Machine-learning estimates, not calculations

According to ML-predicted r²SCAN+rVV10, TiSi2(111) [Fddd] on top of B2 TiRe(111) has an interfacial work of separation of 5.5 J m⁻².

According to ML-predicted r²SCAN+rVV10, Mo(110) in contact with B-terminated TaB2(0001) (remark: this method has passed no lab check, and failed one on pairs that react) has an interfacial work of separation of 4.8 J m⁻².

At the ML-predicted r²SCAN+rVV10 level, tetragonal SnO2(100) on top of trigonal ZrS2(0001) shows an interfacial work of separation of 0.3 J m⁻².

According to ML-predicted r²SCAN+rVV10, fluorite-type NiSi2(110) on top of monoclinic Ba2ZnO3(001) (remark: this method failed a lab check: work of separation) has an interfacial work of separation of 1.2 J m⁻².

According to ML-predicted r²SCAN+rVV10, hcp Lu(0001) on top of tetragonal PbTiO3(100) (remark: this method failed a lab check: work of separation) has an interfacial work of separation of 3 J m⁻².

At the ML-predicted r²SCAN+rVV10 level, I4/mmm In(110) on P4/nmm CaHBr(001) (remark: this method failed a lab check: work of separation) shows an interfacial work of separation of 0.2 J m⁻².

According to ML-predicted r²SCAN+rVV10, R-3m RbLaO2(0001) on Fm-3m Rb2TeCl6(111) has an interfacial work of separation of 0.3 J m⁻².

According to ML-predicted r²SCAN+rVV10, cubic TiRu(111) on top of orthorhombic TaNi3(001) has an interfacial work of separation of 4.4 J m⁻².

According to ML-predicted r²SCAN+rVV10, hexagonal Hf(10-11) on top of ilmenite-type CaSnO3(0001) (remark: this method failed a lab check: work of separation) has an interfacial work of separation of 1.9 J m⁻².

At the ML-predicted r²SCAN+rVV10 level, TaN(10-11) [P-62m] on top of hexagonal Mo2GaC(10-12) shows an interfacial work of separation of 3.1 J m⁻².

According to ML-predicted r²SCAN+rVV10, TiAl(101) in contact with KBr(001) (remark: this method failed a lab check: a work of adhesion's change between two substrates) has an interfacial work of separation of 0.5 J m⁻².

According to ML-predicted r²SCAN+rVV10, orthorhombic Pt2Ge3(201) on top of tetragonal HfSiS(001) has an interfacial work of separation of 0.7 J m⁻².

At the ML-predicted r²SCAN+rVV10 level, cubic FeRh(100) on top of cubic CdTe(100) (remark: this method failed a lab check: work of separation) shows an interfacial work of separation of 2 J m⁻².

According to ML-predicted r²SCAN+rVV10, bcc Nb(100) on top of tetragonal SnF4(001) (remark: this method failed a lab check: work of separation) has an interfacial work of separation of 2.9 J m⁻².

At the ML-predicted r²SCAN+rVV10 level, P4/nmm PbClF(001) on Fm-3m LiI(100) shows an interfacial work of separation of 0.6 J m⁻².

According to ML-predicted r²SCAN+rVV10, orthorhombic SrSn(001) on top of B27-TiB(210) has an interfacial work of separation of 1.7 J m⁻².

According to ML-predicted r²SCAN+rVV10, R-3m Bi2Te3(0001) on P63/mmc Al5C3N(0001) has an interfacial work of separation of 0.4 J m⁻².

According to ML-predicted r²SCAN+rVV10, bcc Li(100) on top of L12 VIr3(100) has an interfacial work of separation of 3.3 J m⁻².

According to ML-predicted r²SCAN+rVV10, cubic PbTe(110) on top of orthorhombic ThSe2(100) has an interfacial work of separation of 0.4 J m⁻².

At the ML-predicted r²SCAN+rVV10 level, P63/mmc Ti2GaN(0001) on Pm-3m SrMg(110) shows an interfacial work of separation of 2.3 J m⁻².

At the ML-predicted r²SCAN+rVV10 level, tetragonal HfO2(100) on top of tetragonal LiOH(001) shows an interfacial work of separation of 0.9 J m⁻².

According to ML-predicted r²SCAN+rVV10, rhombohedral RbHoSe2(11-20) on top of tetragonal La2O2Te(101) has an interfacial work of separation of 0.8 J m⁻².

According to ML-predicted r²SCAN+rVV10, tetragonal TiSb2(112) on top of fluorite-type HgF2(110) (remark: this method failed a lab check: work of separation) has an interfacial work of separation of 2.5 J m⁻².

At the ML-predicted r²SCAN+rVV10 level, hexagonal La(0001) on top of orthorhombic Ca2Si(100) (remark: this method failed a lab check: work of separation) shows an interfacial work of separation of 1.2 J m⁻².

According to ML-predicted r²SCAN+rVV10, cubic ErNiSb(110) on top of chalcopyrite CuInTe2(110) has an interfacial work of separation of 1.6 J m⁻².

According to ML-predicted r²SCAN+rVV10, K(110) in contact with LiYF4(112) (remark: this method failed a lab check: a work of adhesion's change between two substrates) has an interfacial work of separation of 0.4 J m⁻².

At the ML-predicted r²SCAN+rVV10 level, P-3m1 Zr5Te6(10-10) on P63/mmc CaIn2P2(0001) (remark: this method failed a lab check: work of separation) shows an interfacial work of separation of 1.4 J m⁻².

According to ML-predicted r²SCAN+rVV10, cubic MgAg(100) on top of orthorhombic antiperovskite Ba3GeO(010) (remark: this method failed a lab check: work of separation) has an interfacial work of separation of 0.9 J m⁻².

According to ML-predicted r²SCAN+rVV10, tetragonal CuAl2(110) on top of WC-type MoP(0001) has an interfacial work of separation of 4.2 J m⁻².

According to ML-predicted r²SCAN+rVV10, cubic LaS(100) on top of rhombohedral SrCN2(01-12) (remark: this method failed a lab check: work of separation) has an interfacial work of separation of 1 J m⁻².

At the ML-predicted r²SCAN+rVV10 level, fluorite-type NiSi2(111) on top of orthorhombic CaAg(010) shows an interfacial work of separation of 1.8 J m⁻².

At the ML-predicted r²SCAN+rVV10 level, cubic Ir(110) on top of hexagonal LaCu2(0001) shows an interfacial work of separation of 4.7 J m⁻².